Calculated results with some random noise added

Formula; Symmetry; System; Theory; Remark; Result
o-HfO2; Pca21; nearest-neighbor pair of a Ta_Hf substitution and nitrogen in place of one oxygen atom; approximate HSE06; some electrons of N_O–Ta_Hf(-3) may be the host's own; thermodynamic -1/-3 level above the valence band 6.02 eV
α-Al2O3; -; Y on the Al sublattice as a nearest neighbour of Zr on the Al sublattice; approximate HSE06; -; binding energy of the 0 complex 0.14 eV
4H-SiC; P63mc; single Ga atom replacing Si directly beside the C-on-Si substitution; approximate HSE06; -; neutral binding energy -0.2 eV